Calculated results with some random noise added

| Compound | Symmetry | Case | Functional | Remark | Result |
|---|---|---|---|---|---|
| zinc-blende GaP | F-43m | Si on Ga's site next to Te on P's site | approximate DFT-HSE06 | - | binding energy of the complex for Fermi energy at the conduction band edge (positive if bound) 0.81 eV |
| rutile TiO2 | P4_2/mnm | Al(Ti)–H(i) pair | approximate DFT-HSE06 | sensitive to the host's soft mode | binding energy of the complex for Fermi energy at mid-gap (positive if bound) 0.04 eV |
| 3C-SiC | - | P(Si)–V(Si) pair | approximate DFT-HSE06 | P_Si–v_Si can rearrange into a lower defect; v_Si can rearrange into a lower defect | binding energy of the complex for P(Si)^{•} + V(Si)′ + e⁻ → (P(Si)–V(Si))′ (positive if bound) 0.91 eV |
| θ-Al2O3 | C2/m | Si on Al's site next to a vacancy of Al | approximate DFT-HSE06 | the host may rearrange around Si_Al–v_Al(+2); the host may rearrange around v_Al(+1) | binding energy of the complex for Si(Al)^{•} + V(Al)^{•} → (Si(Al)–V(Al))^{••} (positive if bound) -0.54 eV |
| hafnon (HfSiO4) | - | N(O)–H(i) pair | approximate DFT-HSE06 | - | binding energy of the complex for N(O)′ + H(i)^{•} → (N(O)–H(i))^{×} (positive if bound) 2.35 eV |
| monoclinic InGaZnO4 | P2/m | W(In)–V(Zn) pair, an ordered alloy | approximate DFT-HSE06 | - | binding energy of the complex for W(In)^{••} + V(Zn)′′ → (W(In)–V(Zn))^{×} (positive if bound) 1.59 eV |
| rhombohedral LaAlO3 | R-3c | Mg on Al's site next to Si on Al's site | approximate DFT-HSE06 | - | binding energy of the complex for Mg(Al)^{×} + Si(Al)^{•} → (Mg(Al)–Si(Al))^{•} (positive if bound) 0.56 eV |
| monoclinic ZrO2 | P2_1/c | Ca(Zr)–H(i) pair | approximate DFT-HSE06 | the host may rearrange around Ca_Zr–H_i(+1); the host may rearrange around Ca_Zr(0) | binding energy of the complex for Ca(Zr)^{×} + H(i)^{•} → (Ca(Zr)–H(i))^{•} (positive if bound) 0.2 eV |